{"compound": "c-BN (110) with a ScNi2Ga overlayer", "method": "ML-r2SCAN meta-GGA", "interface energy [J/m²]": 2.95}